Q: What does ML-PBE0 give for Br₆SnZr in P2/c, monoclinic?
A: The predicted Eg is 3.64 eV.

Task: estimate the ML-r²SCAN result for Zr6InSn in P-6m2.
Answer: predicted Eg 0.00 eV

Task: estimate the ML-r2SCAN+rVV10 with HSE06 band edges result for I4/mmm Ba2PbO4(001) on Pn-3m Cu2O(111).
Answer: valence band offset ΔEv (positive if lower in Cu₂O) -1.46 eV

Task: estimate the ML-r²SCAN result for Cl₇TlZr in P2₁, monoclinic.
Answer: K0 9.4 GPa

Q: What does ML-r2SCAN+rVV10 give for Zn3AsI3 in Pmm2?
A: The predicted Eg is 1.73 eV.

Q: What does ML-r2SCAN+rVV10 with HSE06 band edges give for a Mn atom occupying a Ta lattice site in In₃S₄Ta in I4̄3m, cubic (in the growth that favours it most) (remark: further charges may be stable)?
A: The formation energy with the Fermi level at midgap is 0.63 eV.

Q: What does ML-r2SCAN with HSE06's shift give for amorphous germanium-silicon-selenium (12 at.% Ge, 12 at.% Si and 76 at.% Se) (remark: a learned potential made the glass; this method failed a lab check)?
A: The predicted Eg (Tauc) is 1.77 eV.

Task: estimate the ML-r²SCAN result for amorphous Mg70La30 oxynitride with 23% N (remark: a learned potential made the glass).
Answer: predicted bandgap energy with band tails included 2.32 eV

Q: What does ML-r2SCAN+rVV10 give for a (103)-oriented surface of Te₃Tm₂ in Immm, orthorhombic?
A: The γ_surf is 0.50 J/m^2.

Q: What does ML-r2SCAN+rVV10 give for fcc Ni (111)/NiGe₂ (111) [Fm3̄m] (remark: this method failed a lab check)?
A: The work of separation W_sep is 2.95 J/m^2.

Q: What does ML-r2SCAN+U give for GaNbO₄ in P3₁21, trigonal?
A: The formation energy per atom is -2.43 eV per atom.

Task: estimate the ML-r2SCAN+rVV10 result for a Tl (0001) coating on ReO₃ (110) (remark: this method failed a lab check).
Answer: work of separation W_sep 0.74 J/m^2